Machine-learning estimates, not calculations

Pm-3m YB6(111) on Pm-3m VTc(100) | estimated r²SCAN+rVV10 | ideal work of separation (W_sep) 3.75 J/m^2